Machine-learning estimates, not calculations

| Crystal | Method | W$_{sep}$ [J/m^2] |
|---|---|---|
| film of PrMg (100) on Ti (10$\bar{1}$1) | ML-r2SCAN+rVV10 | 2.57 |